| crystal | symmetry | system | method | remark | result |
|---|---|---|---|---|---|
| triclinic ReMo₅YSe₈ | #1 | (-1 1 1) facet | ML-r2SCAN+rVV10 | - | valence band maximum below the vacuum level 5.0 eV |
| ML PtS₂ on a Ti(0001) electrode | - | - | ML-r2SCAN+rVV10 with HSE06 band edges | this method failed a lab check | φBn 2.0 eV |
| film of crystalline TcIr on a-Al₂O₃ | - | - | ML-r²SCAN | a learned potential made the glass | work of separation W_sep without relaxation 1.7 J/m^2 |
| hexagonal WS₂ | #194 | (10-10) facet, from the bulk band edges | ML-r2SCAN+rVV10 | - | valence band maximum below the vacuum level 5.1 eV |
| trigonal TaB₆ | #156 | neutral vacant Ta site, Ta-rich | ML-r²SCAN | - | defect formation energy 2.1 eV |
| orthorhombic Zr₃GeSi | #65 | - | ML-r²SCAN | - | bulk modulus 136 GPa |
| AgCl(100) on a CuS₂(100) substrate | - | - | ML-r2SCAN+rVV10 | this method failed a lab check | work of separation 0.5 J/m^2 |
| junction between β-AlGaO₃ and β-In₀.₂₅Al₀.₇₅GaO₃ (substrate: β-Al₀.₂₅Ga₁.₇₅O₃(010)) | - | - | an ML model of a dielectric-dependent hybrid + SOC | this method failed a lab check | conduction band discontinuity ΔEc (positive if higher in β-Al₀.₇₅In₀.₂₅GaO₃) -0.6 eV |